# Properties predicted by machine learning for possibly hypothetical materials

Calculations on a (10-14)-oriented surface of Cs3Ir2H9 (R-3c, #167) (from the bulk band edges) with ML-HSE06 yield an IP of 4.7 eV.